Surrogate-model predictions

Formula; Functional; Remark; Result
Fd-3m bismuth iridate (110) with a Fd-3m HfMo2 (110) overlayer; ML-r2SCAN+rVV10; -; ideal work of separation (W_sep) 4.9 J m⁻²
Fm-3m lead (100) with a C2/m tantalum diarsenide (20-1) overlayer; ML-r2SCAN+rVV10; -; ideal work of separation (W_sep) 1.25 J m⁻²
Fm-3m holmium nitride (100) with an I-4 CZTS (001) overlayer; ML-r2SCAN+rVV10; -; ideal work of separation (W_sep) 1.26 J m⁻²
Pnma Ba3GeO (010) with a P4/nmm tin monoxide (001) overlayer; ML-r2SCAN+rVV10; -; ideal work of separation (W_sep) 0.48 J m⁻²
P42/mnm CoGa3(111) on R-3 ZnTiO3(0001); ML-r2SCAN+rVV10; this method failed a lab check: work of separation; ideal work of separation (W_sep) 1.24 J m⁻²
Pnma GeS(001) on Pnma YAlO3(100); ML-r2SCAN+rVV10; -; ideal work of separation (W_sep) 0.6 J m⁻²
P42/nmc zirconia (100) with an I4/mmm Sr2ZnN2 (001) overlayer; ML-r2SCAN+rVV10; -; ideal work of separation (W_sep) 0.98 J m⁻²
Pm-3n Nb3Te (100) with a Fm-3m vanadium nitride (100) overlayer; ML-r2SCAN+rVV10; -; ideal work of separation (W_sep) 2.54 J m⁻²
molybdenum (110) on a magnesium fluoride (100) substrate; ML-r2SCAN+rVV10; this method failed a lab check: a work of adhesion's change between two substrates; separation work 0.62 J m⁻²
Pbcn Mo2C(010) on P-3m1 CaZn2P2(0001); ML-r2SCAN+rVV10; this method failed a lab check: work of separation; ideal work of separation (W_sep) 2.58 J m⁻²
P-43m copper tantalum sulfide (110) with a P21/c lanthanum tantalate (001) overlayer; ML-r2SCAN+rVV10; -; ideal work of separation (W_sep) 1 J m⁻²
P63mc CdS(0001)A on R-3m Sr2NI(0001); ML-r2SCAN+rVV10; -; ideal work of separation (W_sep) 0.75 J m⁻²
P4/mmm iron palladium (101) with a Fd-3m ZrMo2 (110) overlayer; ML-r2SCAN+rVV10; -; ideal work of separation (W_sep) 4.04 J m⁻²
Fm-3m Co2MnAl(100) on P21/c Co2Al9(001); ML-r2SCAN+rVV10; -; ideal work of separation (W_sep) 4.21 J m⁻²
Pbcm CaNb2O4 (100) with a P-4m2 AlInAs2 (001) [zincblende (100)] overlayer; ML-r2SCAN+rVV10; -; ideal work of separation (W_sep) 1.19 J m⁻²
Pm-3m cesium lead chloride (100) with a Pm-3m LaPd3 (100) overlayer; ML-r2SCAN+rVV10; this method failed a lab check: work of separation; ideal work of separation (W_sep) 1.26 J m⁻²